Estimated by a model fitted to DFT

* bixbyite In2O3 in Ia-3, iron on the indium site next to a Ga_In substitution: ML-predicted HSE06 (remark: shallow levels aren't counted) thermodynamic 0/-1 level above the valence band 2.5 eV